Surrogate-model predictions

Q: What does surrogate HSE06 give for Y on Ge's site next to interstitial Cl in α-quartz GeO2 in P3121?
A: The pair binding energy at total charge -2 is 0.34 eV.

Task: estimate the ML-HSE06 result for the nearest-neighbour configuration of P on the Te sublattice and one Be atom in place of a host Cd atom in zinc-blende CdTe.
Answer: pair binding energy (Be_Cd(0) + P_Te(+1) → Be_Cd–P_Te(+1)) 0.11 eV

Q: What does ML-estimated HSE06 give for the Mo_Ga-Sc_Ga pair in wurtzite GaN in P63mc?
A: The binding energy, neutral complex from neutral partners is 0.15 eV.

Q: What does ML-estimated HSE06 give for substitutional Si on the Zn site adjacent to substitutional Nb on the Zn site in wurtzite ZnO?
A: The neutral complex dissociation energy is -0.92 eV.

Q: What does ML-predicted HSE06 give for the Co_i defect paired with one Be atom in place of a host Al atom at nearest-neighbour distance in rhombohedral perovskite LaAlO3?
A: The pair binding energy at total charge +2 is 1.53 eV.

Q: What does ML-HSE06 give for Al on B's site next to S on N's site in BN in F-43m?
A: The binding energy (positive if they attract) (Fermi level at mid-gap) is -0.63 eV.

Task: estimate the ML-predicted HSE06 result for the B_Hf-Mg_Hf complex in polar orthorhombic HfO2.
Answer: binding energy (positive if they attract) (between neutral defects) 1.63 eV

Task: estimate the ML-estimated HSE06 result for the N-on-O substitution immediately neighbouring Zn at a site normally held by Ga in InGaZnO4 in P2/m (an ordered alloy).
Answer: binding energy for E_F pinned at mid-gap 0.47 eV

Q: What does surrogate HSE06 give for the nearest-neighbour configuration of Li on the B sublattice and As substituting for B in cubic BAs in F-43m?
A: The binding energy (positive if they attract) (between neutral defects) is 2.74 eV.

Task: estimate the ML-estimated HSE06 result for the Cu_Ga-Na_i pair in beta-Ga2O3 in C2/m.
Answer: energy lowering upon pairing, Cu_Ga(-1) + Na_i(+1) → Cu_Ga–Na_i(0) 0.84 eV

Task: estimate the ML-estimated HSE06 result for C at a site normally held by O as a nearest neighbour of Sc at a site normally held by Al in alpha-Al2O3 in R-3c.
Answer: reaction energy gain for C_O(+1) + Sc_Al(0) → C_O–Sc_Al(+1) 0.42 eV

Q: What does estimated DFT-HSE06 give for the complex formed by a vanadium interstitial and an oxygen interstitial in Si-I?
A: The pairing energy ((O$_{i}$–vanadium$_{i}$)$^{+}$ from O$_{i}^{0}$ + vanadium$_{i}^{+}$, isolated defects minus complex) is 0.79 eV.

Q: What does estimated HSE06 give for Be in place of one Si atom paired with Mg at a Si site in α-quartz SiO2?
A: The stabilization energy of the pair in Be_Si(-1) + Mg_Si(-1) → Be_Si–Mg_Si(-2) is 0.88 eV.

Q: What does ML-predicted HSE06 give for the first-neighbour pair formed by the V_Hf defect and substitutional Ba on the Si site in HfSiO4 in I41/amd?
A: The binding energy (positive if they attract) (Ba_Si(+1) + v_Hf(0) → Ba_Si–v_Hf(+1)) is 4.43 eV.

Q: What does estimated HSE06 give for a S_O substitution next to the Mg vacancy in rock-salt MgO?
A: The fixed-charge binding energy (q = -2) is 0.9 eV.

Task: estimate the estimated HSE06 result for the nearest-neighbour pair of Ca at a site normally held by Al and Na at a site normally held by Al in wurtzite AlN.
Answer: binding energy of the neutral pair 0.69 eV